formula; space group; theory; result
MoMn3O6; R-3, rhombohedral; ML-HSE06; high-frequency relative permittivity 5.99
CdHgCaF6; P-6, hexagonal; ML-r2SCAN; r2SCAN high-frequency relative permittivity 2.88